Machine-learning estimates, not calculations

| crystal | space group | case | method | result |
|---|---|---|---|---|
| baddeleyite-type HfO2 | - | Mg_{Hf}–Na_{i} complex | estimated HSE06 hybrid DFT | association energy (energy released on pairing) for Mg_{Hf}⁰ + Na_{i}⁺ -> (Mg_{Hf}-Na_{i})⁺ 0.57 eV |
| rutile TiO2 | P42/mnm | Sc on Ti's site next to a vacancy of O | estimated HSE06 hybrid DFT | association energy (energy released on pairing) for neutral defects 2.86 eV |
| 2H-WSe2 | - | As_{Se}–Re_{W} complex | surrogate HSE06 hybrid DFT | association energy (energy released on pairing) for neutral defects 1.45 eV |
| diamond-cubic Ge | Fd-3m | Si on Ge's site next to Sn on Ge's site | ML-HSE06 hybrid DFT | association energy (energy released on pairing) for neutral defects 0.01 eV |
| h-BN | P63/mmc | C on B's site next to interstitial Cu | ML-estimated HSE06 hybrid DFT | association energy (energy released on pairing) for C_{B}⁰ + Cu_{i}⁰ -> (C_{B}-Cu_{i})⁰ 2.01 eV |
| sapphire (Al2O3) | - | B_{Al}–F_{i} complex | ML-HSE06 hybrid DFT | association energy (energy released on pairing) for n-type limit, EF = Ec 0.06 eV |
| rutile GeO2 | - | Li_{Ge}–Si_{O} complex | ML-HSE06 hybrid DFT | association energy (energy released on pairing) for Li_{Ge}²⁻ + Si_{O}⁴⁺ -> (Li_{Ge}-Si_{O})²⁺ 6.48 eV |
| cubic Y2O3 | - | Al_{Y}–Ba_{Y} complex | ML-HSE06 hybrid DFT | association energy (energy released on pairing) for Al_{Y}⁰ + Ba_{Y}⁻ -> (Al_{Y}-Ba_{Y})⁻ 0.52 eV |
| HfZrO4 | Pc | B on Zr's site next to Re on Zr's site, an ordered alloy | surrogate HSE06 hybrid DFT | association energy (energy released on pairing) for B_{Zr}⁻ + Re_{Zr}³⁺ -> (B_{Zr}-Re_{Zr})²⁺ 1.13 eV |
| zinc-blende Si0.5Ge0.5 | F-43m | Re_{Ge}–Sn_{Ge} complex, compositionally ordered alloy | estimated HSE06 hybrid DFT | association energy (energy released on pairing) for Re_{Ge}³⁺ + Sn_{Ge}⁰ -> (Re_{Ge}-Sn_{Ge})³⁺ -0.05 eV |
| c-In2O3 | - | Ca_{In}–Sn_{In} complex | surrogate HSE06 hybrid DFT | association energy (energy released on pairing) for neutral defects 2.46 eV |
| ZnTe | - | Al_{Zn}–Be_{i} complex | ML-estimated HSE06 hybrid DFT | association energy (energy released on pairing) for Al_{Zn}⁺ + Be_{i}²⁺ -> (Al_{Zn}-Be_{i})³⁺ -0.71 eV |